Q: What does ML-r2SCAN+rVV10 give for MnAsS3 [R-3] (absolute temperature 300 K)?
A: The isotopically pure lattice thermal conductivity is 3.7 W m⁻¹ K⁻¹.

Q: What does ML-r2SCAN give for Al3IrZr2 [R-3m]?
A: The shear modulus is 99 GPa.

Q: What does ML-r2SCAN+rVV10 give for Al2RbNaBr8 [R-3]?
A: The predicted band-gap energy is 5.05 eV.

Task: estimate the ML-HSE06+D3 result for Hg3In6MgSe19 [C2/m].
Answer: predicted band-gap energy 1.41 eV

Q: What does ML-r2SCAN give for a pair of Sn_Pt and Pt_Sn antisite defects in RhPtIrSn2 [Pbcm] (charge: 0)?
A: The swap energy ΔE_swap for two nearby atoms is 1.83 eV.

Task: estimate the ML-r2SCAN result for Ni12Pr2As7 [P-6].
Answer: free-carrier plasma frequency 2.04 eV

Q: What does an ML model of the study of adsorption in HSE06+D4 (starting from r2SCAN's structures) give for the (0001) surface of Rh2MgLa4C5 [R-3m]?
A: The ΔE_ads of O (HSE06-D4) is -1.90 eV.

Task: estimate the ML-r2SCAN result for the (110) surface of Au3Hf [Fm-3m].
Answer: E_surf 1.25 J/m2